Estimated by a model fitted to DFT

crystal  space group  case  theory  result
β-gallium oxide  C2/m  Si-Fe pair (Si_Ga–Fe_Ga)  ML-estimated HSE06  association energy (positive = bound) for E_F at the CBM 0.47 eV
diamond (carbon)  -  Fe-Be pair (Fe_i–Be_C)  ML-predicted HSE06  association energy (positive = bound) for Be_C^-2 + Fe_i^+1 -> (Be_C–Fe_i)^-1 3.56 eV